Machine-learning estimates, not calculations

Formula & Functional & Remark & Result \\
\hline
monoclinic Nb₂Se(001) on top of cubic RhSi(110) & ML-r2SCAN+rVV10 & - & work of separation per unit area 1.42 J m-2 \\
P-31c Ti3O(0001) on Fm-3m SrCl2(111) & ML-r2SCAN+rVV10 & this method failed a lab check: work of separation & work of separation per unit area 1.17 J m-2 \\
P4/mbm YB4(100) on R-3m NaInSe2(01-12) & ML-r2SCAN+rVV10 & this method failed a lab check: work of separation & work of separation per unit area 1.77 J m-2 \\
Fm-3m Co2FeSi(110) on Pnma Cr3C2(100) & ML-r2SCAN+rVV10 & - & work of separation per unit area 4.93 J m-2 \\
hexagonal Hf(10-10) on top of cubic SrS(100) & ML-r2SCAN+rVV10 & this method failed a lab check: work of separation & work of separation per unit area 1.3 J m-2 \\
P63/mmc WS2(0001) on P-31m BaSb2O6(11-20) & ML-r2SCAN+rVV10 & - & work of separation per unit area 0.31 J m-2 \\
rhombohedral NiS(10-11) on top of rhombohedral NaErS₂(10-14) & ML-r2SCAN+rVV10 & this method failed a lab check: work of separation & work of separation per unit area 0.66 J m-2 \\
monoclinic Ta₂Se₃(10-1) on top of SiO₂(001) [I-42d] & ML-r2SCAN+rVV10 & this method failed a lab check: work of separation & work of separation per unit area 0.86 J m-2 \\
hexagonal Tc(10-10) on top of tetragonal Th₂N₂Te(101) & ML-r2SCAN+rVV10 & this method failed a lab check: work of separation & work of separation per unit area 1.66 J m-2 \\
tetragonal BaTiO₃(100) on top of orthorhombic PtGeSe(100) & ML-r2SCAN+rVV10 & - & work of separation per unit area 1.01 J m-2 \\
tetragonal BaMoO₄(101) on top of orthorhombic Sr₃P₄(010) & ML-r2SCAN+rVV10 & - & work of separation per unit area 1.02 J m-2 \\
cubic Nb(110) on top of hexagonal Zr₅Al₃C(10-10) & ML-r2SCAN+rVV10 & - & work of separation per unit area 3.97 J m-2 \\
Ni(111) coating on BeO(11−20) & ML-r2SCAN+rVV10 & this method failed a lab check: a work of adhesion's change between two substrates & interface separation energy 0.91 J m-2 \\
tetragonal ZrH₂(101) on top of cubic Ir(110) & ML-r2SCAN+rVV10 & - & work of separation per unit area 4.06 J m-2 \\
Pt(001) on NbSi2(11−21) (C40 structure) & ML-r2SCAN+rVV10 & this method has passed no lab check, and failed one on pairs that react & interface separation energy 4.8 J m-2 \\
P4/mbm Nb3B2(100) on R-3m AgScO2(01-12) & ML-r2SCAN+rVV10 & this method failed a lab check: work of separation & work of separation per unit area 3.04 J m-2 \\
cubic La(111) on top of tetragonal SnO(001) & ML-r2SCAN+rVV10 & this method failed a lab check: work of separation & work of separation per unit area 0.93 J m-2 \\
hexagonal MgB₂(10-11) on top of cubic LiH(100) & ML-r2SCAN+rVV10 & this method failed a lab check: work of separation & work of separation per unit area 0.97 J m-2 \\
cubic TiN(100) on top of tetragonal HfH₂(112) & ML-r2SCAN+rVV10 & - & work of separation per unit area 2.14 J m-2 \\
cubic CoSi(110) on top of hexagonal Pm(0001) & ML-r2SCAN+rVV10 & - & work of separation per unit area 3.21 J m-2 \\
F-43m ZnS(100) on Pnma Sb2S3(100) & ML-r2SCAN+rVV10 & - & work of separation per unit area 0.36 J m-2 \\
monoclinic MoTe₂(001) on top of cubic PbS(111) & ML-r2SCAN+rVV10 & this method failed a lab check: work of separation & work of separation per unit area 0.3 J m-2 \\
hexagonal Ti₃Se₄(10-10) on top of cubic ZnSe(110) & ML-r2SCAN+rVV10 & this method failed a lab check: work of separation & work of separation per unit area 0.81 J m-2 \\
cubic YMg(100) on top of hexagonal NbN(10-10) & ML-r2SCAN+rVV10 & - & work of separation per unit area 3 J m-2 \\